According to ML-r²SCAN+rVV10 with HSE06 band edges, Pm-3m RuAl(100) on I4/mmm La2O2Te(102) (remark: this method failed a lab check) has an electron barrier of 1.39 eV.
According to ML-r²SCAN+rVV10 with HSE06 band edges, tetragonal VNi<sub>3</sub>(001) deposited on rhombohedral InSe(0001) (remark: this method failed a lab check) has an electron barrier of 0.35 eV.
At the ML-r²SCAN+rVV10 with HSE06 band edges level, B2 TbMg(100) deposited on tetragonal AlInAs<sub>2</sub>(001) [zincblende (100)] (remark: this method failed a lab check; 4f levels left out) shows an electron barrier of 0.45 eV.
At the ML-r²SCAN+rVV10 with HSE06 band edges level, fcc Pt(111) deposited on tetragonal CuGaTe<sub>2</sub>(110) (remark: this method failed a lab check) shows an electron barrier of 0.60 eV.
At the ML-r²SCAN+rVV10 with HSE06 band edges level, I4/mmm ZrH2(101) on Pnma CaTiO3(100) (remark: this method failed a lab check) shows an electron barrier of 0.15 eV.
According to ML-r²SCAN+rVV10 with HSE06 band edges, rutile IrO<sub>2</sub>(100) deposited on trigonal AgScSe<sub>2</sub>(10-10) (remark: this method failed a lab check) has an electron barrier of 1.12 eV.
At the ML-r²SCAN+rVV10 with HSE06 band edges level, cubic ScPt<sub>3</sub>(100) deposited on tetragonal CsN<sub>3</sub>(110) (remark: this method failed a lab check) shows an electron barrier of 3.66 eV.
At the ML-r²SCAN+rVV10 with HSE06 band edges level, trigonal PtSe<sub>2</sub>(0001) deposited on monoclinic PbTi<sub>3</sub>O<sub>7</sub>(001) (remark: this method failed a lab check) shows an electron barrier of 1.44 eV.
At the ML-r²SCAN+rVV10 with HSE06 band edges level, C15 ScNi<sub>2</sub>(110) deposited on monoclinic BiS<sub>2</sub>(10-1) (remark: this method failed a lab check) shows an electron barrier of 0.44 eV.
According to ML-r²SCAN+rVV10 with HSE06 band edges, Fm-3m Pt(110) on Fm-3m K2SnCl6(111) (remark: this method failed a lab check) has an electron barrier of 0.37 eV.
At the ML-r²SCAN+rVV10 with HSE06 band edges level, tetragonal Pd<sub>4</sub>S(110) deposited on orthorhombic Si<sub>2</sub>N<sub>2</sub>O(110) (remark: this method failed a lab check) shows an electron barrier of 4.45 eV.
According to ML-r²SCAN+rVV10 with HSE06 band edges, tetragonal Ba<sub>2</sub>Nb<sub>5</sub>O<sub>9</sub>(001) deposited on cubic AgSbF<sub>6</sub>(100), coincidence cell 2 (remark: this method failed a lab check) has an electron barrier of 0.14 eV.
At the ML-r²SCAN+rVV10 with HSE06 band edges level, C2/m NbSb2(001) on Fd-3m C(110), fit 2 (remark: this method failed a lab check) shows an electron barrier of 4.29 eV.
At the ML-r²SCAN+rVV10 with HSE06 band edges level, tetragonal TaAs(001) deposited on tetragonal SrWO<sub>4</sub>(001) (remark: this method failed a lab check) shows an electron barrier of 1.09 eV.
According to ML-r²SCAN+rVV10 with HSE06 band edges, Cmcm YGe3(001) on Fm-3m Na2Te(110) (remark: this method failed a lab check) has an electron barrier of 0.98 eV.
At the ML-r²SCAN+rVV10 with HSE06 band edges level, fcc Ag(111) deposited on monoclinic MgV<sub>2</sub>O<sub>6</sub>(001) (remark: this method failed a lab check) shows an electron barrier of 0.64 eV.